Ga<sub>3</sub>In<sub>2</sub>SmO<sub>9</sub> (#185) was studied in ML-r²SCAN (remark: without LO-TO splitting), where its highest-frequency Γ mode without LO–TO splitting equals 715 1/cm. Within ML-r2SCAN with HSE06's shift, amorphous Ti39Al31Nb30 oxide (remark: a learned potential made the glass; this method failed a lab check) is found to have an estimated E<sub>g</sub> (Tauc) of 4.17 eV. Within ML-r2SCAN+rVV10, ordered TaW<sub>0.8</sub>Mo<sub>0.2</sub> (#123) is found to have an estimated VBM–CBM gap of 0.00 eV. Ir<sub>4</sub>Zr<sub>3</sub>(11-20) surface (#148) was studied in ML-r2SCAN+rVV10, where its work function equals 4.21 eV. a-SiO<sub>2</sub>/(Al,V)O<sub>x</sub>/a-HfO<sub>2</sub> (Al:V = 50:50 in the interlayer) was studied in ML-r²SCAN (remark: a learned potential made the glass; this method failed a lab check; the HfO2 is largely crystalline), where its ΔV<sub>th</sub> equals 0.029 V. Within ML-r2SCAN+rVV10, Ba2SnP2 (P21/c) is found to have an average LTC at 300 K excluding isotope scattering, from r2SCAN Boltzmann transport calculations of 1.98 W/(m K). Within ML-r²SCAN, Hf<sub>8</sub>Ca<sub>5</sub>Ra<sub>3</sub>O<sub>24</sub> (#123) is found to have a hole effective mass m<sub>p</sub>* of 2.26 m_0. Within ML-r²SCAN, PtP2O6 (P21/c) (remark: without LO-TO splitting) is found to have a highest-frequency Γ mode without LO–TO splitting of 1258 1/cm. Within ML-r2SCANh, RaLi<sub>2</sub>GeS<sub>4</sub> (#121) (remark: without LO-TO splitting) is found to have a highest-frequency Γ mode without LO–TO splitting of 400 1/cm. Within ML-HSE06, CsKSe (P4/nmm) is found to have an estimated VBM–CBM gap of 3.06 eV. the Ni(111)/LaAlO<sub>3</sub>(10−14) (rhombohedral perovskite type) interface was studied in ML-r2SCAN+rVV10 with HSE06 band edges, where its Φ<sub>Bn</sub> equals 1.67 eV. Within ML-HSE06, ScZnLuO<sub>4</sub> (#10) is found to have a heat of formation of -3.04 eV per atom. Within ML-r²SCAN, AuAl<sub>4</sub>Ca(100) surface (#51) is found to have a work function of 3.96 eV. Within ML-r2SCAN+D3, Si<sub>18</sub>As<sub>15</sub>Te<sub>53</sub>Se<sub>14</sub> glass (at.%) (remark: a learned potential made the glass) is found to have a formation energy per atom (ΔE<sub>f</sub>) of 0.00 eV per atom. Diffusion of interstitial Zn in Zn<sub>2</sub>SeO<sub>3</sub>Br<sub>2</sub> (#56) (ion charge: 2, path: the easiest) was studied in ML-r2SCAN+rVV10 on a learned potential's paths, where its barrier height for migration equals 0.58 eV. Within ML-HSE06 on a learned potential's paths, O vacancy migration in PbSiO<sub>3</sub> (#38) (ion charge: -2, path: the easiest) is found to have a barrier height for migration of 0.53 eV. The cadmium–magnesium anti-site defect pair in CdMgGe<sub>2</sub>As<sub>4</sub> (#82) (charge: 0) was studied in ML-r²SCAN, where its ΔE for site exchange of a nearby atom pair equals -0.04 eV. Ga<sub>9</sub>Ge<sub>23</sub>As<sub>50</sub>Te<sub>18</sub> glass (at.%) was studied in ML-r2SCAN+D3 (remark: a learned potential made the glass), where its estimated E<sub>g</sub> (without band tails) equals 1.23 eV. V<sub>Ti</sub><sup>0</sup> in NiTi<sub>6</sub>S<sub>2</sub> (#189) (Ti-rich) was studied in ML-r²SCAN, where its formation enthalpy equals 2.19 eV. glassy Al<sub>40</sub>W<sub>39</sub>B<sub>21</sub> (at.%) was studied in ML-r²SCAN (remark: a learned potential made the glass), where its formation energy per atom (E<sub>form</sub>) equals 0.05 eV per atom. Within ML-r²SCAN, Sn<sub>3</sub>AuCa<sub>4</sub> (#123) is found to have an estimated VBM–CBM gap of 0.00 eV. Within ML-r2SCAN with HSE06 band edges, interstitial P in LiBe4P3 (I4mm) (remark: further charges may be stable) is found to have an acceptor level (0/−) above E<sub>v</sub> of 0.82 eV. Within ML-r2SCAN+rVV10 with HSE06 band edges, RuSe<sub>2</sub>(100) contacted by NiAl(110) (remark: this method failed a lab check) is found to have a Φ<sub>Bn</sub> of -0.14 eV. SrMgZr2O6 (Pmc21) was studied in ML-r2SCAN, quasi-harmonic to first order, where its r2SCAN-calculated average linear thermal expansivity at T = 300 K equals 8.8 ppm/°C.